Estimated by a model fitted to DFT

Fm-3m Ag(111) on I222 Ag2BaSnS4(001) by ML-estimated r2SCAN+rVV10 (remark: this method failed a lab check: work of separation) -> interface separation energy 0.74 J/m^2
Sb$_{2}$Te$_{2}$Se(0001) grown on InP(111)B by ML-estimated r2SCAN+rVV10 -> interface separation energy 0.33 J/m^2
LaPt$_{2}$(110) grown on ErAs(100) by ML-estimated r2SCAN+rVV10 -> interface separation energy 2 J/m^2
LaMg$_{3}$(110) grown on ScAlO$_{3}$(001) by ML-estimated r2SCAN+rVV10 (remark: this method failed a lab check: work of separation) -> interface separation energy 1.83 J/m^2
Co$_{2}$AlSi$_{2}$(0001) grown on Sb(0001) by ML-estimated r2SCAN+rVV10 -> interface separation energy 0.68 J/m^2
Pt$_{3}$Te$_{4}$(0001) grown on Cu$_{3}$Al(001) by ML-estimated r2SCAN+rVV10 -> interface separation energy 1.15 J/m^2
Ti$_{3}$AlC(110) grown on Cu$_{2}$GeS$_{3}$(010) by ML-estimated r2SCAN+rVV10 (remark: this method failed a lab check: work of separation) -> interface separation energy 3.78 J/m^2
AlN(11-20) grown on MnTiO$_{3}$(01-12) by ML-estimated r2SCAN+rVV10 -> interface separation energy 3.12 J/m^2
Ti$_{2}$InN(0001) grown on Pd$_{7}$Se$_{2}$(10-1) by ML-estimated r2SCAN+rVV10 -> interface separation energy 4.65 J/m^2
Ti$_{2}$AlC(0001) grown on trigonal La$_{2}$O$_{3}$(0001) by ML-estimated r2SCAN+rVV10 (remark: this method failed a lab check: work of separation) -> interface separation energy 2.25 J/m^2
HoMg(110) grown on trigonal SiO$_{2}$(10-10) by ML-estimated r2SCAN+rVV10 (remark: this method failed a lab check: work of separation) -> interface separation energy 3.4 J/m^2
La(111)/Si-terminated Mo$_{3}$Si(110) (A15 structure) interface by ML-estimated r2SCAN+rVV10 (remark: this method has passed no lab check, and failed one on pairs that react) -> work of interfacial separation per unit area 2.88 J/m^2
CdCl$_{2}$(0001) grown on RuSb$_{2}$(010) by ML-estimated r2SCAN+rVV10 -> interface separation energy 0.26 J/m^2
I41md TaAs(001) on P63/mmc Ti(10-10) by ML-estimated r2SCAN+rVV10 -> interface separation energy 4.91 J/m^2
LaMg(110) grown on SrHfO$_{3}$(001) by ML-estimated r2SCAN+rVV10 (remark: this method failed a lab check: work of separation) -> interface separation energy 1.95 J/m^2
KErTe$_{2}$(0001) grown on Sr$_{2}$NBr(0001) by ML-estimated r2SCAN+rVV10 -> interface separation energy 0.19 J/m^2
In(101)/O-terminated PdCoO$_{2}$(0001) (delafossite structure) interface by ML-estimated r2SCAN+rVV10 (remark: this method has passed no lab check, and failed one on pairs that react) -> work of interfacial separation per unit area 2.75 J/m^2
ZrMo$_{2}$(100) grown on CaO(100) by ML-estimated r2SCAN+rVV10 (remark: this method failed a lab check: work of separation) -> interface separation energy 1.44 J/m^2
Fm-3m Ag(110) on P42/mnm TiO2(110) by ML-estimated r2SCAN+rVV10 (remark: this method failed a lab check: work of separation) -> interface separation energy 0.81 J/m^2
AuBr(001) grown on NaF(100) by ML-estimated r2SCAN+rVV10 -> interface separation energy 0.17 J/m^2
MgPd(110) grown on TiRe(110) by ML-estimated r2SCAN+rVV10 -> interface separation energy 4.03 J/m^2
P-3m1 Ta2C(10-10) on Pmc21 AlInN2(100) [wurtzite (11-20)] by ML-estimated r2SCAN+rVV10 (remark: this method failed a lab check: work of separation) -> interface separation energy 3.92 J/m^2
TaSb$_{2}$(10-1) grown on PbCl$_{2}$(001) by ML-estimated r2SCAN+rVV10 (remark: this method failed a lab check: work of separation) -> interface separation energy 0.34 J/m^2
Ba$_{2}$ZrS$_{4}$(001) grown on KCl(100) by ML-estimated r2SCAN+rVV10 -> interface separation energy 0.29 J/m^2